# ML estimates

We ran ML-r2SCAN+rVV10 on Rb2TiAs2 (#115) and found that its total (electronic + ionic) dielectric constant is 15.1.
We ran ML-DFT-r2SCAN on Mg3Zn4Ga2Pt3 (I4/mmm) and found that its predicted band-gap energy is 0.00 eV.
We ran ML-r2SCAN+rVV10 on Ta3Sn6Te2S5 (Immm) and found that its bulk modulus is 60 GPa.
When the interface of MgS0.125Se0.0625Te0.8125 with CdMgTe (Cd content 43.75%), pseudomorphic on GaSb(110) is calculated with ML-HSE06 + spin-orbit coupling (remark: this method failed a lab check), the ΔEc (Cd0.4375Mg0.5625Te relative to MgS0.125Se0.0625Te0.8125) is -0.26 eV.